Machine-learning estimates, not calculations

Compound	Symmetry	Case	Method	Remark	(+1/0) level relative to the valence band maximum [eV]
zinc-blende InP	F-43m	In on P's site next to Mg on In's site	ML-HSE06	shallow levels aren't counted	0.6
α-GaN	-	complex formed by potassium substituting for gallium and arsenic substituting for nitrogen	surrogate HSE06	shallow levels aren't counted	0.9